Compound	Symmetry	Functional	Result
Ca$_2$PdAu intermetallic	Amm2, no. 38	ML-r²SCAN	elastic constant (C12) 43 GPa
vanadium bismuth telluride (VBi$_2$Te$_4$)	R$\bar{3}$m, no. 166	ML-r2SCAN+rVV10	density 7.31 g/cm³
CaPuHfMn4O13	P2/c	ML-HSE	electronic polarisability 31.9 Å³ per formula unit
Cs3KLi2Bi2	P3m1	ML-r2SCAN+rVV10	hole mass (in the ab plane) 1.81 m_e